Values estimated by a neural network for possibly hypothetical materials.

TaGa5P (P4/mmm) / ML-r2SCAN / visible light transmission (VLT) through a 10 nm film 18.1 %